Formula	Symmetry	Case	Theory	Remark	Result
3C-SiC(001) contacted by Fe₃Pt	-	-	ML-r2SCAN	-	interface energy 2.19 J/m²
Ni(111) deposited on molybdenum disilicide-type MoSi₂(110)	-	-	ML-r2SCAN+rVV10	this method failed a lab check	work of separation 4.52 J/m²
(001) tetragonal Mg₂SrF₆ surface	P-42m, tetragonal	from the bulk band edges	ML-r2SCAN	-	ionization potential 8.39 eV
hexagonal InMn₃Sb₅	P6/mmm, hexagonal	-	ML-PBEsol	-	bulk modulus 62 GPa